Compound; Space group; Case; Method; Remark; Result
Mn2O7Si2; Cmcm; -; ML-r2SCAN+U; -; effective mass (holes) 4.8 m_e
CuNdS2; P2_1/c; Mg dopant on a Cu site; ML-r2SCAN with HSE06 band edges; "further charges may be stable; 4f levels left out"; (+1/0) thermodynamic transition level above the valence band edge 2.09 eV